Machine-learning estimates, not calculations

film of Li(100) (Im-3m) on HfRu(110) (Pm-3m)
functional: ML-r²SCAN+rVV10
work of separation: 2.11 J/m²

film of Y2BiO2(001) (I4/mmm) on WO3(001) (P4/nmm)
functional: ML-r²SCAN+rVV10
remark: this method failed a lab check: work of separation
work of separation: 2.85 J/m²

film of Pd(001) on Cu2O(111)
functional: ML-r²SCAN+rVV10
remark: this method failed a lab check: a work of adhesion's change between two substrates
work of separation: 2.25 J/m²

film of Co2MnAl(100) (Fm-3m) on Ca2ZnN2(001) (I4/mmm)
functional: ML-r²SCAN+rVV10
remark: this method failed a lab check: work of separation
work of separation: 2 J/m²

film of ErSb(100) (Fm-3m) on Hf(10-10) (P6_3/mmc)
functional: ML-r²SCAN+rVV10
work of separation: 2.22 J/m²

film of TiSi2(111) (Fddd) on Co(110) (Fm-3m)
functional: ML-r²SCAN+rVV10
work of separation: 3.93 J/m²

P63/mmc Zn(0001) on P4/mmm CoPt(100)
functional: ML-r²SCAN+rVV10
work of separation: 3.53 J/m²

film of WC(11-20) (P-6m2) on HoRh(110) (Pm-3m)
functional: ML-r²SCAN+rVV10
work of separation: 3.67 J/m²

film of Ba(110) on anatase-structured TiO2(101)
functional: ML-r²SCAN+rVV10
remark: this method failed a lab check: a work of adhesion's change between two substrates
work of separation: 1.79 J/m²

film of Gd3BiO3(100) (C2/m) on ZnSe(110) (F-43m)
functional: ML-r²SCAN+rVV10
work of separation: 0.99 J/m²

P63/mmc Hf(10-11) on Pm-3m LaPb3(100)
functional: ML-r²SCAN+rVV10
work of separation: 2.39 J/m²

R3c BiAlO3(11-20) on Fm-3m MnS(100)
functional: ML-r²SCAN+rVV10
work of separation: 1.27 J/m²

film of NiMnSb(110) (F-43m) on VIr3(100) (Pm-3m)
functional: ML-r²SCAN+rVV10
work of separation: 4.06 J/m²

film of MoP(10-11) (P-6m2) on TiAlN2(001) (P4/mmm) [rock salt (100)]
functional: ML-r²SCAN+rVV10
work of separation: 2.95 J/m²

film of Ti2AlC(0001) (P6_3/mmc) on BaPdS2(110) (Cmcm)
functional: ML-r²SCAN+rVV10
remark: this method failed a lab check: work of separation
work of separation: 3.47 J/m²

P42/mnm MgF2(100) on Pmmm KAuO2(011)
functional: ML-r²SCAN+rVV10
work of separation: 0.7 J/m²